* Ni(001) in contact with Mo-terminated CuAl2-structured Mo2B(001): ML-r²SCAN+rVV10 (remark: this method failed a lab check) work of separation 5.39 J/m²
* Au12 Ba1 Ca2 Li2 Ti2 in Fm-3m, No. 225: ML-r2SCAN predicted band gap 0.00 eV
* Am1 Cu1 O2 in R-3m, No. 166: ML-r²SCAN+U predicted band gap 0.35 eV
* Cs4 Mg5 S6 Se3 Sn1 in P21, No. 4: ML-HSE06 predicted band gap 3.29 eV